Estimates from a network trained on simulations (not first-principles results):

ML-r2SCAN+rVV10 gives the MoC(10−11) (tungsten carbide type)/Sn(100) interface (remark: this method failed a lab check) a work of separation W_sep of 2.3 J m⁻².

ML-hybrid DFT (HSE06) gives a (010) slab of La2O3 (lanthanum oxide) (Pccn) (from the bulk band edges) an ionization energy of 4.9 eV.